| Formula | Space group | Case | Functional | Remark | Result |
|---|---|---|---|---|---|
| SnBeAsP | I212121, orthorhombic | Ni incorporated on the Sn sublattice | ML-DFT-HSE06 | further charges may be stable | transition level above valence band (0/-1) 0.2 eV |
| SnAlGaTa5 | Fmmm, orthorhombic | - | ML-DFT-r2SCAN | - | bulk modulus 186 GPa |
| UCdCsBr6 | P312, trigonal | - | ML-r²SCAN+U+rVV10 | - | hole mass 37 m_e |
| Ba12Hf3Cu2N5 | P21212 | neutral N vacancy, N-rich | ML-DFT-r2SCAN | - | formation energy 3.0 eV |
| MoSr3O6 | R-3, rhombohedral | - | ML-r²SCAN+rVV10 | - | formation energy -2.9 eV/atom |
| HfSiS/monolayer Bi2Se3 contact | - | - | ML-r²SCAN+rVV10 | - | unrelaxed work of separation 0.3 J/m² |
| glassy Sb38Te30Si25Se7 | - | - | ML-r²SCAN+rVV10 | a learned potential made the glass | formation energy 0.0 eV/atom |
| stack of two MgAsTe3 monolayers | - | - | ML-r²SCAN+rVV10 | this method failed a lab check | work of separation 0.28 J/m² |
| ZnNbTaO5 | Cc, monoclinic | - | ML-DFT-HSE06 | - | predicted band gap 1.3 eV |
| Te4AsI4N3 | Cmc21, orthorhombic | temperature: 300 | ML-r²SCAN+rVV10 | - | mean lattice thermal conductivity with one isotope of each element at 300 K by the Boltzmann equation in r2SCAN 0.8 W/(m K) |
| Mn | I-43m, cubic | dilute Sn dopant | ML-DFT-r2SCAN | - | heat of solution from its element -0.3 eV |
| ordered Sb2Te1.5Se1.5 | Cm, monoclinic | vacancy on the Te sublattice, in the growth limit that most favours this defect | ML-r²SCAN+rVV10 with HSE06 band edges | further charges may be stable | formation energy with Fermi level in mid gap 1.2 eV |
| C12H8CaN2O4 | Cc, monoclinic | - | ML-DFT-HSE06 | - | predicted band gap 4.0 eV |
| AlPt2La | P63/mmc, hexagonal | - | ML-DFT-r2SCAN | - | shear modulus 38 GPa |
| Ti4Zr2HfSi3O20 | P21, monoclinic | - | ML-DFT-r2SCAN | - | shear modulus 79 GPa |
| MgBaLiNaP2 | Pmc21, orthorhombic | - | ML-r²SCAN+rVV10 | - | bulk modulus 43 GPa |
| VPbSe3(110) slab | P4mm, tetragonal | - | ML-r²SCAN+rVV10 | - | surface energy 0.4 J/m2 |
| GaLuO2 | P63/mmc, hexagonal | calculated at 300 K | ML-DFT-r2SCAN | - | isotopically pure lattice thermal conductivity 12 W/(m K) |
| ordered Ba1.5Sr0.5ScOsO6 | Pn-3m, cubic | - | ML-DFT-HSE06 | - | predicted band gap 1.7 eV |
| FeAl3Sb4 | P-4m2 | (110) surface, from the bulk band edges | ML-DFT-r2SCAN | - | ionization energy 4.9 eV |
| Hf6SiSnO16 | P3m1 | - | ML-DFT-r2SCAN | - | bulk modulus 205 GPa |
| glassy ZrO2-TiO2-Al2O3-Ta2O5 (molar ratio 73.7:14.5:6.7:5) | - | - | ML-DFT-r2SCAN | a learned potential made the glass | static dielectric constant 22 |
| scheelite-type CaZnF4(001)/Sr3Hf2O7(001) [I4/mmm] heterojunction | - | - | ML-r²SCAN+rVV10 with HSE06 band edges | - | valence offset (film less substrate) -2.9 eV |
| GaF3 | R-3c, rhombohedral | F self-interstitial | ML-DFT-HSE06 | further charges may be stable | transition level above valence band (+1/0) 1.3 eV |